Machine-learning estimates, not calculations

2H-WS2 [P63/mmc], P on S's site next to Sr on W's site by ML-HSE06 (remark: shallow levels aren't counted) -> 0/-1 level relative to the VBM 0.37 eV
wurtzite GaN [P63mc], P on the Ga sublattice in the first coordination shell of the V_Ga defect by surrogate HSE06 -> binding energy (attraction positive) for P_Ga(+2) + v_Ga(-1) → P_Ga–v_Ga(+1) 1.82 eV
monoclinic Ga2O3, Na_i interstitial beside Nb at a Ga site by surrogate HSE06 -> binding energy (positive if they attract) (Nb_Ga(0) + Na_i(+1) → Nb_Ga–Na_i(+1)) 0.09 eV
zircon-type HfSiO4, one Ta atom in place of a host Hf atom immediately neighbouring O at a site normally held by Si by estimated HSE06 -> fixed-charge binding energy for O_Si(-4) + Ta_Hf(-1) → O_Si–Ta_Hf(-5) 0.37 eV
β-Si3N4, C-on-Si substitution and the P-on-N substitution on neighbouring sites by estimated HSE06 -> pair binding energy (C_Si(-1) + P_N(0) → C_Si–P_N(-1)) 2.4 eV
bulk hexagonal BN, first-neighbour pair formed by the N-on-B substitution and substitutional Li on the B site by ML-HSE06 -> binding energy (positive if they attract) (Fermi level at the conduction band's bottom) 0.66 eV
alpha-quartz SiO2 [P3221], one O atom in an interstitial position and the Na-on-Si substitution side by side by estimated HSE06 (remark: shallow levels aren't counted) -> E(0/-1) − E_VBM 2.2 eV
zinc-blende ZnSe, complex of Ba at a Zn site and a Ni interstitial by ML-HSE06 (remark: shallow levels aren't counted) -> +2/+1 level below the conduction band minimum 1.92 eV
monoclinic ZrO2, La on Zr's site next to interstitial Fe by ML-predicted HSE06 (remark: shallow levels aren't counted) -> 0/-1 charge-state transition energy above the VBM 3.9 eV
3C-SiC, Ta substituting Si and migrating via a Si vacancy, q = +1 by ML-estimated r2SCAN -> hopping barrier for long-range diffusion 5.77 eV
rhombohedral LaAlO3 [R-3c], substitutional Lu on the La site with one P atom in place of a host O atom as its nearest neighbour by ML-HSE06 (remark: shallow levels aren't counted) -> transition level above valence band (+3/+1) 1.98 eV
bromellite (BeO), single Mo atom replacing Be as a nearest neighbour of the Na interstitial by surrogate HSE06 (remark: shallow levels aren't counted) -> +1/0 level relative to the VBM 6.88 eV